{"compound": "InCuO₃", "space_group": "P3̄1m, trigonal", "system": "substitutional nitrogen impurity at the oxygen site", "method": "ML-HSE", "remark": "further charges may be stable", "E(0/-) - E_VBM [eV]": 1.77}
{"compound": "Sr₃Al₂As₄", "space_group": "C2/c, monoclinic", "system": "substitutional vanadium impurity at the aluminum site", "method": "ML-r²SCAN+rVV10 with HSE06 band edges", "remark": "further charges may be stable", "E(0/-) - E_VBM [eV]": 1.19}
{"compound": "CaZn₂Sb₂", "space_group": "P3̄m1, trigonal", "system": "antisite zinc on the antimony sublattice", "method": "ML-HSE", "remark": "further charges may be stable", "E(0/-) - E_VBM [eV]": 0.16}
{"compound": "calcium gallate (CaGa₂O₄)", "space_group": "Pna2₁, orthorhombic", "system": "substitutional carbon impurity at the oxygen site", "method": "ML-r²SCAN with HSE06 band edges", "remark": "further charges may be stable", "E(0/-) - E_VBM [eV]": 3.60}
{"compound": "In₃GaO₆", "space_group": "Ia3̄, cubic", "system": "substitutional magnesium impurity at the gallium site", "method": "ML-DD-RSH-CAM", "remark": "further charges may be stable", "E(0/-) - E_VBM [eV]": 1.44}
{"compound": "Fr₂PbO₂", "space_group": "P1̄, triclinic", "system": "substitutional nitrogen impurity at the oxygen site", "method": "ML-r²SCAN with HSE06 band edges", "remark": "further charges may be stable", "E(0/-) - E_VBM [eV]": 1.70}
{"compound": "magnesium orthogermanate (Mg₂GeO₄)", "space_group": "Pnma, orthorhombic", "system": "substitutional indium impurity at the magnesium site", "method": "ML-DD-RSH-CAM", "remark": "further charges may be stable", "E(0/-) - E_VBM [eV]": 7.06}
{"compound": "cadmium germanium nitride (CdGeN₂)", "space_group": "I4̄2d, tetragonal", "system": "substitutional aluminum impurity at the germanium site", "method": "ML-HSE", "remark": "further charges may be stable", "E(0/-) - E_VBM [eV]": 0.35}
{"compound": "Ag₂ScBTe₄", "space_group": "P2₁, monoclinic", "system": "missing silver atom", "method": "ML-DD-RSH-CAM", "remark": "further charges may be stable", "E(0/-) - E_VBM [eV]": 0.04}
{"compound": "chalcopyrite cadmium silicon phosphide", "system": "substitutional zirconium impurity at the silicon site", "method": "ML-r²SCAN with HSE06 band edges", "remark": "further charges may be stable", "E(0/-) - E_VBM [eV]": 1.92}
{"compound": "MgAl₂SiAs₄", "space_group": "I4̄2m, tetragonal", "system": "antisite magnesium on the aluminum sublattice", "method": "ML-HSE", "remark": "further charges may be stable", "E(0/-) - E_VBM [eV]": 0.08}
{"compound": "Ca3Zn3Te2O12", "space_group": "Ia-3d", "system": "Li on Zn's site", "method": "ML-r²SCAN with HSE06 band edges", "remark": "further charges may be stable", "E(0/-) - E_VBM [eV]": 1.16}